Estimates for ideal, clean interfaces

R-3m RbSmS2(10-14) on I-42d CuInTe2(110) was studied in ML-r²SCAN+rVV10, where its separation work equals 0.48 J m⁻².
Within ML-r²SCAN+rVV10, P63/mmc Ti3SiC2(0001) on P63/mmc InSe(0001) (remark: this method failed a lab check: work of separation) is found to have a separation work of 2.44 J m⁻².
Within ML-r²SCAN+rVV10, I4/mcm Ta2B(001) on P4/nmm NdSF(001) (remark: this method failed a lab check: work of separation) is found to have a separation work of 2.58 J m⁻².
Within ML-r²SCAN+rVV10, HfSi<sub>2</sub>(010) with a TmIn<sub>3</sub>(110) overlayer is found to have a separation work of 2.27 J m⁻².
Within ML-r²SCAN+rVV10, CaSe(100) with a BP(110) overlayer is found to have a separation work of 0.35 J m⁻².
BaMg<sub>2</sub>Sb<sub>2</sub>(10-11) with a Na<sub>4</sub>OI<sub>2</sub>(001) overlayer was studied in ML-r²SCAN+rVV10, where its separation work equals 0.32 J m⁻².
Ni<sub>3</sub>Si(111) with a FeAl<sub>3</sub>Si<sub>2</sub>(110) overlayer was studied in ML-r²SCAN+rVV10, where its separation work equals 3.61 J m⁻².
I41/amd YSi2(101) on P-3m1 AgScSe2(10-14) was studied in ML-r²SCAN+rVV10 (remark: this method failed a lab check: work of separation), where its separation work equals 1.53 J m⁻².
Within ML-r²SCAN+rVV10, Ca<sub>3</sub>Ti<sub>2</sub>O<sub>7</sub>(100) with an In(110) overlayer (remark: this method failed a lab check: work of separation) is found to have a separation work of 0.67 J m⁻².
Within ML-r²SCAN+rVV10, KMgH<sub>3</sub>(110) with a BaTi<sub>2</sub>O<sub>5</sub>(10-1) overlayer is found to have a separation work of 1.24 J m⁻².
Within ML-r²SCAN+rVV10, PtSe<sub>2</sub>(0001) with a Ni<sub>2</sub>Si(001) overlayer is found to have a separation work of 1.28 J m⁻².
Within ML-r²SCAN+rVV10, Ge(100) with a PaIr<sub>3</sub>(110) overlayer (remark: this method failed a lab check: work of separation) is found to have a separation work of 3.96 J m⁻².